Machine-learning estimates, not calculations

At the surrogate r²SCAN+rVV10 level, I4/mcm Mo5Ge3(100) on Cmcm Ca3VN3(100) (remark: this method failed a lab check: work of separation) shows a work of separation of 2.76 J/m².

According to surrogate r²SCAN+rVV10, I4/m Ba2CaWO6(110) on P63mc InN(11-20) has a work of separation of 1.87 J/m².

According to surrogate r²SCAN+rVV10, the Fm-3m PtIn₂(111)/Pm-3n Mo₃Si(111) interface has a work of separation of 2.63 J/m².

According to surrogate r²SCAN+rVV10, the Fm-3m CoSi₂(111)/Pnma BaBr₂(001) interface (remark: this method failed a lab check: work of separation) has a work of separation of 0.47 J/m².

At the surrogate r²SCAN+rVV10 level, the Fm-3m BaO(100)/P4mm BaTiO₃(110) interface shows a work of separation of 0.6 J/m².

At the surrogate r²SCAN+rVV10 level, the Pm-3m ZrRh₃(110)/P4₁2₁2 SiO₂(100) interface (remark: this method failed a lab check: work of separation) shows a work of separation of 2.81 J/m².

At the surrogate r²SCAN+rVV10 level, the interface between Au(001) and polar orthorhombic hafnia-type HfO₂(210) (remark: this method failed a lab check: a work of adhesion's change between two substrates) shows a work of separation of 0.96 J/m².

At the surrogate r²SCAN+rVV10 level, the P6₃/mcm Hf₅Si₃(10-10)/P6/mmm NbB₂(0001) interface shows a work of separation of 4.88 J/m².

According to surrogate r²SCAN+rVV10, the Pm-3m YbIn(100)/P6₃/mmc LaSeF(10-14) interface (remark: this method failed a lab check: work of separation) has a work of separation of 1.38 J/m².

According to surrogate r²SCAN+rVV10, P4/nmm CaHCl(001) on Immm Na2PtO2(001) has a work of separation of 0.24 J/m².

At the surrogate r²SCAN+rVV10 level, the P6₃/mmc Re(0001)/Pm-3m BaMoO₃(100) interface shows a work of separation of 2.79 J/m².

According to surrogate r²SCAN+rVV10, the I4₁md NbAs(101)/P6₃mc CdS(10-10) interface (remark: this method failed a lab check: work of separation) has a work of separation of 1.19 J/m².

At the surrogate r²SCAN+rVV10 level, P4/mmm TiAlN2(001) [rock salt (100)] on Pm-3m KMgF3(100) (remark: this method failed a lab check: work of separation) shows a work of separation of 1.77 J/m².

According to surrogate r²SCAN+rVV10, the P6/mmm YCu₅(11-21)/Pnma TiB(210) interface has a work of separation of 3.58 J/m².

According to surrogate r²SCAN+rVV10, the Im-3m Na(110)/P-3m1 Ge₂As₂Te₅(0001) interface (remark: this method failed a lab check: work of separation) has a work of separation of 1.25 J/m².

According to surrogate r²SCAN+rVV10, Ti(0001) on TiSi2(111) (C49 structure) (remark: this method has passed no lab check, and failed one on pairs that react) has a work of separation of 4.35 J/m².